- a-Hf0.63Ta0.26Bi0.11O2.08: ML-r2SCAN with HSE06's shift (remark: a learned potential made the glass; this method failed a lab check) predicted Tauc band gap 4.58 eV
- Hf2TiPd4As4 in Pm: ML-HSE06 predicted energy band gap 0.00 eV
- Nb3Se4/SiGe(110): ML-r²SCAN interfacial energy γ 0.96 J/m2
- interface of KTaO3 with PbZrO3, strained to AgNbO3 (001): an ML model of a dielectric-dependent hybrid + SOC (remark: this method failed a lab check) valence-band offset (KTaO3 minus PbZrO3) -1.09 eV
- Sc5Se3Al in No. 193: ML-r²SCAN electron-phonon resistivity at 300 K 90 micro-ohm cm
- ZrSi/diamond(100): ML-r2SCAN with HSE06 band edges (remark: this method failed a lab check) φBn 3.98 eV
- amorphous Be0.5Tb0.5O1.07N0.12/GaN insulator-semiconductor interface: ML-r2SCAN with hybrid band edges (remark: a learned potential made the glass; this method failed a lab check; 4f levels left out) conduction band offset (barrier for electrons) 1.70 eV
- Sr2Ta3Cl2C4 in No. 194, (0001)-oriented surface: an ML model of the study of adsorption in HSE06 (starting from r2SCAN's structures) ΔE_H* (HSE06) -0.28 eV